# Neural-network predictions (not simulated directly)

Within ML-r2SCAN with HSE06 band edges, CaMg2 on a 4H-SiC(000-1) substrate (remark: this method failed a lab check) is found to have an EF − Ev at the interface of 0.96 eV.